## ordered Sr0.5Ca0.5Ag2F4 (#148)
ML-r²SCAN results
hole mass: 17 m₀

## RbSbO3 (Pn-3)
ML-r²SCAN results
hole mass: 10 m₀